* Ca2SiO4 in I4/mmm, La atom occupying a Ca lattice site (La_Ca): ML-HSE06 (remark: further charges may be stable) transition level above valence band (+1/0) 5.97 eV
* Sr2NiWO6 in I4/m, H interstitial (H_i): ML-r²SCAN with HSE06 band edges (remark: further charges may be stable) transition level above valence band (+1/0) 3.53 eV
* C7H14B2O4 in P-1, H monovacancy (V_H): ML-DD-RSH-CAM (remark: further charges may be stable) transition level above valence band (+1/0) 3.09 eV
* Mg6SeS5 in C2/m, Al on Mg's site: ML-HSE06 (remark: further charges may be stable) transition level above valence band (+1/0) 3.33 eV
* Rb2AgNbS4 in Fddd, H interstitial (H_i): ML-r²SCAN+rVV10 with HSE06 band edges (remark: further charges may be stable) transition level above valence band (+1/0) 1.76 eV
* Ta9VO25 in I-4, Cl atom occupying an O lattice site (Cl_O): ML-HSE06 (remark: further charges may be stable) transition level above valence band (+1/0) 2.71 eV
* Cu2CdGeS2Se2 in P-1, In atom occupying a Cd lattice site (In_Cd): ML-DD-RSH-CAM (remark: further charges may be stable) transition level above valence band (+1/0) 1.68 eV
* Li2W2O7 in P-1, Ge atom occupying an O lattice site (Ge_O): ML-HSE06 (remark: further charges may be stable) transition level above valence band (+1/0) 3.57 eV
* HfTi3O8 in P-1, Nb atom occupying a Hf lattice site (Nb_Hf): ML-r²SCAN with HSE06 band edges (remark: further charges may be stable) transition level above valence band (+1/0) 3.40 eV
* Ga2O3 in C2/m, Mg atom occupying a Ga lattice site (Mg_Ga): ML-HSE06 (remark: further charges may be stable) transition level above valence band (+1/0) 0.36 eV
* Cs2NaErCl6 in Fm-3m, Zr atom occupying an Er lattice site (Zr_Er): ML-r²SCAN+rVV10 with HSE06 band edges (remark: further charges may be stable; 4f levels left out) transition level above valence band (+1/0) 4.13 eV
* GeTe2 in Pbcn, Li interstitial (Li_i): ML-r²SCAN with HSE06 band edges (remark: further charges may be stable) transition level above valence band (+1/0) 0.54 eV